In place of calculations or measurements, all entries below give a machine-learned model's estimate of what the named method would yield. Some random noise has been added.

In the estimated r²SCAN+rVV10 description of the Mo(110)/SrO-ended SrTiO₃(001) interface after the addition of 6.6 hydrogen atoms per square nanometre (remark: this method failed a lab check: a work of adhesion's change between two substrates), the relaxed work of adhesion is 0.7 J m⁻².
Question: For the PtGe/Si(111) interface with an extra chlorine atom between lattice sites (remark: an idealized interface), what is the minimum segregation energy (interface minus semiconductor interior, at the most favourable site) in estimated r2SCAN? Answer: -2.3 eV.
We consider interstitial oxygen at the junction of a-Al₀.₆Hf₀.₄O₁.₇ and SiGe(100) (remark: an idealized interface; a learned potential made the glass), for which the estimated r2SCAN dopant segregation energy is about 0.3 eV.
For reference, the estimated HSE06 complex binding energy (neutral pair from neutral constituents, positive means attraction) for a substitutional Al atom adjacent to a S interstitial in elemental silicon-I is about 0.8 eV.
For the nickel–aluminum complex (Ni_i–Al_i) in Si-I, the pair binding energy for neutral pair from neutral constituents (positive means attraction) expected from estimated HSE06 is about 1.1 eV.
Estimated HSE06 predicts the binding energy for neutral defects (energy released on pairing) for B on Zn's site next to Ni on Zn's site in ZnTe (F-43m) to be 0.6 eV.
Estimated r²SCAN+rVV10 predicts the relaxed separation energy per unit area for Ti₂N(111) coated with Bi(0001), with an amount of fluorine equivalent to 1.62 ML at the boundary (remark: this method has passed no lab check, and failed one on pairs that react) to be about 0.4 J m⁻².
Based on estimated HSE06, the Eb (neutral pair from neutral constituents, energy released on pairing) for the scandium-aluminum pair (Sc_i–Al_Ti) in anatase titanium dioxide is estimated at 4.4 eV.
Based on estimated r²SCAN+rVV10, the work of separation (relaxed, with the impurity staying on whichever surface gives the lower energy) for NiAl(110)/Sc-ended ScB₂(112̄1) with carbon at an areal density of 4.8 nm^-2 between film and substrate (remark: this method has passed no lab check, and failed one on pairs that react) is estimated at 2.76 J m⁻².
Estimated HSE06 association energy (neutral defects, isolated defects minus complex) for the (Te_As + Sb_As) complex in CuAu-type InGaAs2 (an ordered alloy): 0.2 eV.
In this work, the film-substrate work of separation (including relaxation, with the impurity remaining on the surface where it is more stable) for Ru(0001) deposited over 8.5 aluminum atoms per square nanometre on SrF₂(110) (remark: this method failed a lab check: a work of adhesion's change between two substrates) at the estimated r²SCAN+rVV10 level is 0.8 J m⁻².
